{"formula": "YGe3(001) on a SrTiN2(001) substrate", "xc": "ML-r2SCAN+rVV10 with HSE06 band edges", "remark": "this method failed a lab check", "electron barrier [eV]": 0.40}
{"formula": "interface of LaScO3 with LaSc0.5Al0.5O3 on a (001) LaGaO3 substrate", "xc": "an ML model of a dielectric-dependent hybrid with spin–orbit coupling", "remark": "this method failed a lab check", "electron barrier from the first layer into the second [eV]": 0.08}
{"formula": "PdCo3Si4", "sg": "P-6m2", "xc": "ML-r²SCAN", "predicted band gap [eV]": 0.00}
{"formula": "a-Fe-P-B-Ta (23 at.% P, 21 at.% B and 4 at.% Ta, balance Fe)", "xc": "ML-r²SCAN", "remark": "a learned potential made the glass", "density [g/cm³]": 6.98}
{"formula": "ZnMnTeO5", "sg": "C2/c", "xc": "ML-r²SCAN", "mean electron mass [electron masses]": 0.38}
{"formula": "TlNaO2", "sg": "R-3m", "xc": "ML-r²SCAN", "electronic permittivity by r2SCAN": 4.72}
{"formula": "SmFeCo3B", "sg": "P6/mmm", "xc": "ML-r²SCAN", "energy of formation [eV per atom]": -0.20}
{"formula": "La2O3(0001) (A-type sesquioxide structure)–Cu(001) interface", "xc": "ML-r2SCAN+rVV10 with HSE06 band edges", "electron barrier [eV]": 2.04}
{"formula": "strontium magnesium tantalate (Sr3MgTa2O9)", "sg": "P-3m1", "xc": "ML-HSE", "predicted band gap [eV]": 4.90}
{"formula": "CoAl2Se4", "sg": "C2/m", "xc": "ML-r2SCAN+rVV10", "energy of formation [eV per atom]": -0.75}
{"formula": "Fe2LiSi4", "sg": "R-3m", "xc": "ML-r²SCAN", "energy of formation [eV per atom]": -0.11}
{"formula": "tungsten dioxide (WO2)", "sg": "Pbcn", "case": "(110) facet", "xc": "ML-r2SCAN+U", "ionization potential [eV]": 4.99}
{"formula": "a-Se-S-Al (34 at.% S and 23 at.% Al, balance Se)", "xc": "ML-r2SCAN+rVV10", "remark": "a learned potential made the glass", "Young's modulus [GPa]": 20.9}
{"formula": "LaZr2Si2NiAu2", "sg": "Pm", "xc": "ML-r²SCAN", "predicted band gap [eV]": 0.00}
{"formula": "Pm-3m TmTl(110) on P42/mnm MnF2(100), fit 2", "xc": "ML-r2SCAN+rVV10", "remark": "this method failed a lab check", "work of separation [J/m²]": 1.50}
{"formula": "amorphous Ti45B44Nb11 oxide", "xc": "ML-r²SCAN", "remark": "a learned potential made the glass", "static dielectric constant": 14.1}